Rough figures, taken from calculations and perturbed at random

Calculations on the Li_Ga–As_N complex in hexagonal GaN with approximate HSE (remark: As_N–Li_Ga can rearrange into a lower defect) yield a complex binding energy for As_N^{0} + Li_Ga^{2-} → (As_N-Li_Ga)^{2-} (positive if bound) of 0.48 eV.